Machine-learning estimates, not calculations

Formula & Symmetry & System & Method & Remark & Result \\
\hline
monoclinic ZrO2 & P21/c & Ca on Zr's site next to interstitial Fe & ML-estimated HSE06 & - & complex binding energy for (Ca$_\text{Zr}$-Fe$_\text{i}$)$^{•}$ formed from Ca$_\text{Zr}$′′ + Fe$_\text{i}^{•••}$ (positive means attraction) 1.83 eV \\
hafnium oxide & Pca2$_{1}$ & B–Nb complex (BHf–NbHf) & surrogate HSE06 & shallow levels aren't counted & (2+/+) double donor level above the valence band 0.67 eV \\